Estimated by a model fitted to DFT

Formula; Case; Theory; Pair binding energy (Mg_Al(-1) + Co_i(+2) → Mg_Al–Co_i(+1)) [eV]
θ-Al2O3; Co interstitial paired with Mg on the Al sublattice at nearest-neighbour distance; ML-estimated HSE06; 1.41